At the ML-r2SCAN+rVV10 level, amorphous Si13Te71Se16 (remark: a learned potential made the glass) shows a density of 5.0 g/cm³. At the ML-DFT-r2SCAN level, amorphous Fe70Al17B13 (remark: a learned potential made the glass) shows a density of 6.6 g/cm³. According to ML-r2SCAN+rVV10, AsSbTeSe glass (atomic ratio As:Sb:Te:Se = 36:11:32:21) (remark: a learned potential made the glass) has a density of 5.2 g/cm³. At the ML-r2SCAN+rVV10 level, Al–Ta–Hf–O glass (13.9 at.% Al, 10.2 at.% Ta, 9.8 at.% Hf and 66 at.% O) (remark: a learned potential made the glass) shows a density of 6.9 g/cm³. At the ML-r2SCAN+rVV10 level, amorphous Ti56La39Hf5 oxide (remark: a learned potential made the glass) shows a density of 5.3 g/cm³. At the ML-r2SCAN+rVV10 level, amorphous Zn36In26La21Ga17 oxide (remark: a learned potential made the glass) shows a density of 6.1 g/cm³. According to ML-r2SCAN+rVV10, Te–Ta–Zr–O glass (17.1 at.% Te, 10.4 at.% Ta, 4.1 at.% Zr and 68.4 at.% O) (remark: a learned potential made the glass) has a density of 6.1 g/cm³. At the ML-r2SCAN+rVV10 level, W–Y–Ca–O–N glass (26.1 at.% W, 2.8 at.% Y, 2.2 at.% Ca, 37.2 at.% O and 31.7 at.% N) (remark: a learned potential made the glass) shows a density of 7.4 g/cm³. At the ML-r2SCAN+rVV10 level, amorphous Al52Si48 oxynitride with 55% N (remark: a learned potential made the glass) shows a density of 3.0 g/cm³. At the ML-r2SCAN+rVV10 level, amorphous Ge34In15S51 (remark: a learned potential made the glass) shows a density of 4.1 g/cm³. At the ML-r2SCAN+rVV10 level, amorphous Ge79As15Ga6 oxide (remark: a learned potential made the glass) shows a density of 3.7 g/cm³. According to ML-r2SCAN+rVV10, Hf–Mg–O glass (20.6 at.% Hf, 19 at.% Mg and 60.3 at.% O) (remark: a learned potential made the glass) has a density of 7.1 g/cm³. At the ML-r2SCAN+rVV10 level, Al–B–O–N glass (33.1 at.% Al, 8.8 at.% B, 48.8 at.% O and 9.3 at.% N) (remark: a learned potential made the glass) shows a density of 2.9 g/cm³. At the ML-r2SCAN+rVV10 level, Sr–Si–O–N glass (37.5 at.% Sr, 12.5 at.% Si, 25 at.% O and 25 at.% N) (remark: a learned potential made the glass) shows a density of 4.2 g/cm³. According to ML-DFT-r2SCAN, NiZrCN glass (atomic ratio Ni:Zr:C:N = 24:22:29:25) (remark: a learned potential made the glass) has a density of 6.1 g/cm³. At the ML-DFT-r2SCAN level, amorphous W55N45 (remark: a learned potential made the glass) shows a density of 14.6 g/cm³. According to ML-r2SCAN+rVV10, Ta–Sr–P–O glass (23.2 at.% Ta, 6.6 at.% Sr, 1.6 at.% P and 68.6 at.% O) (remark: a learned potential made the glass) has a density of 6.9 g/cm³. According to ML-r2SCAN+rVV10, Si–Mg–Y–O glass (24.3 at.% Si, 11.2 at.% Mg, 1.9 at.% Y and 62.6 at.% O) (remark: a learned potential made the glass) has a density of 2.7 g/cm³. At the ML-r2SCAN+rVV10 level, Hf–Ca–Y–O glass (26.3 at.% Hf, 6.1 at.% Ca, 3.6 at.% Y and 64 at.% O) (remark: a learned potential made the glass) shows a density of 8.0 g/cm³. According to ML-DFT-r2SCAN, non-crystalline FeCoB (atomic ratio Fe:Co:B = 50:34:16) (remark: a learned potential made the glass) has a density of 7.8 g/cm³. According to ML-r2SCAN+rVV10, Zn–Sn–Ge–O glass (35.7 at.% Zn, 7.7 at.% Sn, 1.8 at.% Ge and 54.8 at.% O) (remark: a learned potential made the glass) has a density of 5.8 g/cm³. According to ML-r2SCAN+rVV10, In–Si–Lu–O glass (25.9 at.% In, 9.9 at.% Si, 2.3 at.% Lu and 62 at.% O) (remark: a learned potential made the glass) has a density of 5.9 g/cm³. According to ML-r2SCAN+rVV10, La–Ti–O glass (31.7 at.% La, 6.9 at.% Ti and 61.4 at.% O) (remark: a learned potential made the glass) has a density of 5.9 g/cm³. At the ML-r2SCAN+rVV10 level, Ta–Si–Zr–O glass (25.8 at.% Ta, 1.7 at.% Si, 1.5 at.% Zr and 71 at.% O) (remark: a learned potential made the glass) shows a density of 7.1 g/cm³.